{"compound": "tetragonal aluminum thorium telluride AlThTe", "space_group": "P4/nmm, No. 129", "method": "ML-DFT-r2SCAN", "formation energy per atom [eV per atom]": -0.80}
{"compound": "hexagonal scandium zirconium boride Sc2ZrB6", "space_group": "P6/mmm, No. 191", "method": "ML-DFT-r2SCAN", "intrinsic resistivity at 300 K [μΩ cm]": 9.0}
{"compound": "La2BPO7", "space_group": "Imma", "method": "ML-DFT-r2SCAN", "ε_∞": 3.50}
{"compound": "amorphous 70GeO2–30MgO (mol%)", "method": "ML-DFT-r2SCAN", "remark": "a learned potential made the glass", "formation energy per atom (ΔE_f) [eV per atom]": -2.31}